Every entry in this file is a machine-learned estimate of what the listed functional would return, not a calculated or measured result. Some random noise has been added.

[estimated HSE06] The complex binding energy (sum of the two neutral formation energies minus that of the neutral pair) for a complex of a vacant Ge site and the Se_Ge substitutional defect at nearest-neighbour separation in Ge is 2.30 eV.
With estimated HSE06, the complex binding energy (sum of the two neutral formation energies minus that of the neutral pair) for Ru substituting for Si directly beside Au at an interstitial site in SiGe (F-43m) is 2.1 eV.
For an extra Ti atom between lattice sites and substitutional W on the Si site on neighbouring sites in Si, estimated HSE06 gives the pair stabilization energy (energy saved by combining two neutral defects into a neutral complex) as 2.3 eV.
The estimated HSE06 pair binding energy for a single Ag atom replacing Ge directly beside the Au interstitial in Ge (remark: all defects neutral) is 1.3 eV.
For a defect pair in germanium with La at a site normally held by Ge next to interstitial H, we find the estimated HSE06 neutral-pair binding energy to be about 1.8 eV.
Within estimated HSE06, the pair binding energy for SiGe, ordered as zinc blende (the real alloy is random) containing Sb substituting for Ge and the Cr_Si substitutional defect as nearest neighbours (remark: all defects neutral) comes to about 1.9 eV.
The estimated HSE06 data give the binding energy (separated minus paired, all defects neutral) for the 1NN complex of a substitutional Cd atom with a single As atom replacing Ge in germanium as 1.6 eV.
The entry for the nearest-neighbour configuration of a substitutional N atom and substitutional P in Ge records the estimated HSE06 binding energy (neutral pair relative to its separate neutral parts, positive if bound) as 1.1 eV.
Estimated HSE06 predicts the binding energy (cost of moving the two defects far apart, all species neutral) for the Li_Si substitutional defect with an interstitial Zr atom as its nearest neighbour in Si (Fd-3m) to be 2.8 eV.
For a single Cl interstitial adjacent to Co on the Ge sublattice in Ge, the defect-pair binding energy (all species neutral, positive for attraction) at the estimated HSE06 level of theory is about 0.92 eV.
If you need the capture energy (drop in energy on adding one neutral interstitial to the neutral cluster) for the F_i defect bound to a vacancy with three Te on neighbouring lattice sites in germanium, estimated HSE06 gives about 1.47 eV.
Estimated interstitial-to-cluster binding energy for a cluster of four Ga substituted next to a vacancy in germanium after capturing the Cu interstitial (remark: all defects neutral) (estimated HSE06): 2.5 eV.
The short answer is that the estimated HSE06 neutral-pair binding energy for substitutional Co on the Si site paired with Cd occupying one Ge site at nearest-neighbour distance in SiGe, ordered as zinc blende (the real alloy is random) is about 0.42 eV.
With exchange and correlation described by estimated HSE06, the pair binding strength (energy by which the neutral pair lies below its separate neutral constituents) for a defect pair in SiGe with the In_Ge substitutional defect next to Cd on the Ge sublattice is 0.84 eV.
The predicted neutral-state binding energy for the Hf_i defect with the B_Si substitutional defect as its nearest neighbour in SiGe (F-43m), using estimated HSE06, is 1.8 eV.
